Machine-learning estimates, not calculations

We ran ML-predicted r2SCAN+rVV10 on Im-3m Na(110) on Pnma ZrPtGe(100) and found that its ideal work of separation is 1.62 J m⁻². When La (001) on an YF3 (111) substrate is calculated with ML-predicted r2SCAN+rVV10 (remark: this method failed a lab check: a work of adhesion's change between two substrates), the ideal work of separation is 0.9 J m⁻². When PrCuS2 (001) (P21/c) covered by Mo3B2 (100) (P4/mbm) is calculated with ML-predicted r2SCAN+rVV10 (remark: this method failed a lab check: work of separation), the ideal work of separation is 2.33 J m⁻². We ran ML-predicted r2SCAN+rVV10 on NdSe (100) (Fm-3m) covered by NbC (100) (Fm-3m) and found that its ideal work of separation is 1.35 J m⁻². When Ti2AlC (0001) (P63/mmc) covered by TiSe2 (0001) (P-3m1) is calculated with ML-predicted r2SCAN+rVV10, the ideal work of separation is 2.9 J m⁻². When P63/mmc Hf(10-11) on I41/amd ScPO4(100) is calculated with ML-predicted r2SCAN+rVV10 (remark: this method failed a lab check: work of separation), the ideal work of separation is 1.62 J m⁻². We ran ML-predicted r2SCAN+rVV10 on ZnPtF6 (01-12) (R-3) covered by Cr2AlC (0001) (P63/mmc) (remark: this method failed a lab check: work of separation) and found that its ideal work of separation is 3.56 J m⁻². When P63/mmc Ru(0001) on P63/mmc Lu(10-11) is calculated with ML-predicted r2SCAN+rVV10, the ideal work of separation is 4.17 J m⁻².